Within ML-r2SCAN+rVV10, La8GeSe7 (P21) is found to have a C44 of 43.9 GPa. Within ML-r2SCAN+rVV10 shifted to the HSE06 gap, Ba4Sb2SiS11 (Cmc21) is found to have an estimated excess of the optical onset over the energy gap of 0.221 eV.